Estimated by a model fitted to DFT

crystal & theory & remark & W$_{sep}$ [J m⁻²] \\
\hline
P4/mbm Mo3B2(201) on P-43n Ag3PO4(110) & estimated r2SCAN+rVV10 & this method failed a lab check: work of separation & 2.3 \\
Pm-3m SrHg(111) on P63/mmc La(0001) & estimated r2SCAN+rVV10 & - & 1.5 \\
Im$\bar{3}$m V(110) grown on Pm$\bar{3}$m VIr$_{3}$(110) & estimated r2SCAN+rVV10 & - & 6 \\
Sr(111) on MoC(10$\bar{1}$0) & estimated r2SCAN+rVV10 & this method has passed no lab check, and failed one on pairs that react & 2.5 \\
Pnma Ru$_{2}$Si(010) grown on Pm$\bar{3}$m AuZn(110) & estimated r2SCAN+rVV10 & - & 3.4 \\
Pm$\bar{3}$m TmMg(100) grown on R$\bar{3}$m CuCrO$_{2}$(1$\bar{1}$02) & estimated r2SCAN+rVV10 & this method failed a lab check: work of separation & 2.5 \\
Cu$_{3}$Au(111) on BaO-terminated BaZrO$_{3}$(001) & estimated r2SCAN+rVV10 & this method failed a lab check: a work of adhesion's change between two substrates & 0.9 \\
Pm-3m Ti3AlC(100) on F-43m BAs(100) & estimated r2SCAN+rVV10 & this method failed a lab check: work of separation & 2.9 \\